Estimated by a model fitted to DFT

formula & system & functional & remark & result \\
\hline
monoclinic HfO2 & C_i-Ni_i complex & ML-estimated HSE06 & shallow levels aren't counted & location of ε(+4/+2) above the valence band edge 2.69 eV \\
wurtzite GaN & complex of indium on the gallium site and strontium at a gallium site & surrogate HSE06 & - & E_B (neutral) -0.02 eV \\
C & interstitial B atoms [-2], diamond-cubic & ML-estimated r2SCAN & - & long-range migration barrier 2.7 eV \\
θ-Al2O3 & Ca_Al-Si_Al complex & ML-estimated HSE06 & - & fixed-charge binding energy (q = +1) 0.29 eV \\